Estimated by a model fitted to DFT

1. 3C-SiC, mobile interstitial Y in charge state +3: surrogate r2SCAN rate-limiting migration barrier 2.91 eV
2. InGaAs2 (P-4m2), interstitial Pt diffusion, ordered zinc-blende, charge +2: ML-predicted r2SCAN migration barrier 0.8 eV